Machine-learning estimates, not calculations

Q: What does ML-predicted hybrid DFT (HSE06) give for a Sn–P defect pair (Sn_Si–P_Si) in 4H-SiC?
A: The binding energy (positive if they attract) (P_Si(+1) + Sn_Si(0) → P_Si–Sn_Si(+1)) is 0.03 eV.

Task: estimate the ML-predicted hybrid DFT (HSE06) result for a vacancy–Nb defect pair (Va_N–Nb_Ga) in wurtzite GaN (P63mc, no. 186).
Answer: binding energy (positive if they attract) (Nb_Ga(0) + v_N(-1) → Nb_Ga–v_N(-1)) 2 eV

Q: What does ML-estimated hybrid DFT (HSE06) give for N on O's site next to interstitial O in monoclinic ZrO2 (P21/c)?
A: The binding energy (positive if they attract) (N_O(+2) + O_i(0) → N_O–O_i(+2)) is 2.37 eV.

Q: What does ML-estimated hybrid DFT (HSE06) give for a Nb–As defect pair (Nb_Hf–As_Hf) in monoclinic HfO2 (P21/c, no. 14)?
A: The binding energy (positive if they attract) (Fermi level at the host's own trapped hole's level) is 0.07 eV.

Task: estimate the surrogate hybrid DFT (HSE06) result for a Si–Pd defect pair (Si_i–Pd_Si) in diamond cubic Si (Fd-3m, no. 227).
Answer: binding energy (positive if they attract) (Fermi level at the conduction band's bottom) 2.32 eV

Task: estimate the ML-predicted hybrid DFT (HSE06) result for a Zn–Ca defect pair (Zn_Hf–Ca_Zr) in ordered Hf0.5Zr0.5O2 (Pc, no. 7) (an ordered alloy).
Answer: binding energy (positive if they attract) (Ca_Zr(0) + Zn_Hf(-2) → Ca_Zr–Zn_Hf(-2)) 0.96 eV

Q: What does estimated hybrid DFT (HSE06) give for a vacancy–Fe defect pair (Va_O–Fe_Al) in alpha-Al2O3 (R-3c, no. 167)?
A: The binding energy (positive if they attract) (between neutral defects) is 1.69 eV.

Task: estimate the ML-predicted hybrid DFT (HSE06) result for Sc on Be's site next to Se on O's site in wurtzite BeO (P63mc).
Answer: binding energy (positive if they attract) (Sc_Be(-1) + Se_O(0) → Sc_Be–Se_O(-1)) 1.43 eV

Q: What does ML-estimated hybrid DFT (HSE06) give for a Sc–Ca defect pair (Sc_Y–Ca_Y) in cubic Y2O3?
A: The binding energy (positive if they attract) (Ca_Y(0) + Sc_Y(+1) → Ca_Y–Sc_Y(+1)) is 0.41 eV.

Q: What does ML-hybrid DFT (HSE06) give for a Fe–Be defect pair (Fe_Ga–Be_Ga) in zincblende GaAs?
A: The binding energy (positive if they attract) (between neutral defects) is 0.13 eV.

Task: estimate the ML-estimated hybrid DFT (HSE06) result for a N–Ga defect pair (N_O–Ga_O) in bixbyite In2O3.
Answer: binding energy (positive if they attract) (Ga_O(+3) + N_O(+1) → Ga_O–N_O(+4)) 2.27 eV

Task: estimate the estimated hybrid DFT (HSE06) result for a C–Ga defect pair (C_i–Ga_Zn) in wurtzite ZnO (P63mc, no. 186).
Answer: binding energy (positive if they attract) (Ga_Zn(+1) + C_i(+2) → Ga_Zn–C_i(+3)) -1.18 eV

Task: estimate the ML-hybrid DFT (HSE06) result for a S–P defect pair (S_N–P_B) in BN (F-43m, no. 216).
Answer: binding energy (positive if they attract) (P_B(-2) + S_N(+1) → P_B–S_N(-1)) 2.77 eV

Q: What does estimated hybrid DFT (HSE06) give for Se on N's site next to Si on Al's site in wurtzite AlN (P63mc)?
A: The binding energy (positive if they attract) (Se_N(0) + Si_Al(+1) → Se_N–Si_Al(+1)) is 0.49 eV.

Task: estimate the ML-predicted hybrid DFT (HSE06) result for a Zr–P defect pair (Zr_W–P_Se) in 2H-WSe2 (P63/mmc, no. 194).
Answer: binding energy (positive if they attract) (between neutral defects) 0.28 eV

Q: What does ML-estimated hybrid DFT (HSE06) give for a Be–Al defect pair (Be_Mg–Al_Mg) in rocksalt MgO?
A: The binding energy (positive if they attract) (Al_Mg(+1) + Be_Mg(-1) + e⁻ → Al_Mg–Be_Mg(-1)) is 0.74 eV.

Task: estimate the estimated hybrid DFT (HSE06) result for a Mo–As defect pair (Mo_Ga–As_O) in beta-Ga2O3.
Answer: binding energy (positive if they attract) (As_O(+1) + Mo_Ga(+1) → As_O–Mo_Ga(+2)) 0.73 eV

Q: What does ML-estimated hybrid DFT (HSE06) give for a F–N defect pair (F_i–N_O) in hexagonal La2O3?
A: The binding energy (positive if they attract) (N_O(+5) + F_i(-1) → N_O–F_i(+4)) is 1.91 eV.

Q: What does ML-hybrid DFT (HSE06) give for a Zr–K defect pair (Zr_In–K_Ga) in ZnGaInO4 (P2/m, no. 10) (an ordered alloy)?
A: The binding energy (positive if they attract) (Fermi level at the conduction band's bottom) is 0.75 eV.

Task: estimate the surrogate hybrid DFT (HSE06) result for Br on N's site next to interstitial O in beta-Si3N4 (P63/m).
Answer: binding energy (positive if they attract) (between neutral defects) 5.27 eV

Q: What does ML-hybrid DFT (HSE06) give for a Cl–Al defect pair (Cl_i–Al_Sn) in alpha-SnO (P4/nmm, no. 129)?
A: The binding energy (positive if they attract) (Al_Sn(-1) + Cl_i(+1) → Al_Sn–Cl_i(0)) is 0.93 eV.

Task: estimate the estimated hybrid DFT (HSE06) result for a Na–H defect pair (Na_i–H_i) in rutile (TiO2).
Answer: binding energy (positive if they attract) (H_i(+1) + Na_i(+1) → H_i–Na_i(+2)) 0.02 eV

Q: What does ML-predicted hybrid DFT (HSE06) give for a Li–Hf defect pair (Li_Cu–Hf_Cu) in Cu2O (Pn-3m, no. 224)?
A: The binding energy (positive if they attract) (between neutral defects) is 0.21 eV.

Task: estimate the estimated hybrid DFT (HSE06) result for an O–O defect pair (O_i–O_i) in molybdenite (MoS2) (P63/mmc, no. 194).
Answer: binding energy (positive if they attract) (O_i(0) + O_i(0) → O_i–O_i(0)) 0.34 eV